Estimates for ideal, clean interfaces

When P63/mmc Ti(10-11) on Pnma Sr2Ge(100) is calculated with estimated r2SCAN+rVV10 (remark: this method failed a lab check: work of separation), the ideal work of separation is 1.7 J/m2.